Rough figures, taken from calculations and perturbed at random.

The approximate HSE06 functional places the binding energy (positive if they attract) (P_Si(+1) + C_i(-1) → P_Si–C_i(0)) for the complex formed by a substitutional P atom and an interstitial C atom in diamond cubic silicon (Fd-3m) at about 0.74 eV.
For the binding energy (positive if they attract) (Fermi level at the conduction band's bottom) of the complex formed by O incorporated on the P sublattice and Se incorporated on the P sublattice in cubic indium(III) phosphide (F-43m) (remark: the host may rearrange around O_P–Se_P(0)), approximate HSE06 yields 0.45 eV.
The approximate HSE06 data give the binding energy (positive if they attract) (B_Ga(0) + F_i(+1) → B_Ga–F_i(+1)) for the complex formed by B incorporated on the Ga sublattice and an interstitial F atom in wurtzite gallium(III) nitride (remark: B_Ga–F_i(+1) can rearrange into a lower defect; B_Ga–F_i can rearrange into a lower defect; the host may rearrange around B_Ga–F_i(+1); F_i can rearrange into a lower defect) as about 1.38 eV.
The approximate r2SCAN value of the binding energy (positive if they attract) (Ta_Hf(0) + v_O(0) → Ta_Hf–v_O(0)) for Ta on Hf's site next to a vacancy of O in HfZrO4 (Pc, an ordered alloy) is about 0.7 eV.
The short answer is that the approximate HSE06 binding energy (positive if they attract) (C_As(-1) + v_Ga(-2) → C_As–v_Ga(-3)) for the complex formed by C incorporated on the As sublattice and the Ga vacancy in cubic gallium(III) arsenide (remark: C_As–v_Ga can rearrange into a lower defect; v_Ga can rearrange into a lower defect) is about -0.32 eV.
The short answer is that the approximate HSE06 binding energy (positive if they attract) (Fermi level at the conduction band's bottom) for the complex formed by C incorporated on the S sublattice and Ta incorporated on the Mo sublattice in 2H-molybdenum disulphide is about -0.74 eV.
Checked the approximate HSE06 binding energy (positive if they attract) (Fermi level at the valence band's top) for the complex formed by an interstitial H atom and an interstitial H atom in 2H-tungsten diselenide (P63/mmc) and got -0.26 eV.
The approximate PBE0 functional places the binding energy (positive if they attract) (N_O(0) + v_O(+2) → N_O–v_O(+2)) for the complex formed by N incorporated on the O sublattice and the O vacancy in IGZO (InGaZnO4) (P2/m, ordered arrangement of the alloy atoms) at -0.2 eV.
The approximate r2SCAN data give the binding energy (positive if they attract) (B_Mg(+1) + Ga_Mg(+1) → B_Mg–Ga_Mg(+2)) for the complex formed by B incorporated on the Mg sublattice and Ga incorporated on the Mg sublattice in magnesia (MgO) (Fm-3m) as 0.24 eV.
Going by approximate PBE0, the binding energy (positive if they attract) (Sr_Hf(0) + Ti_Hf(0) → Sr_Hf–Ti_Hf(0)) for Sr on Hf's site next to Ti on Hf's site in HfZrO4 (Pc, an ordered alloy) (remark: the host may rearrange around Sr_Hf–Ti_Hf(0)) should be about 0.67 eV.
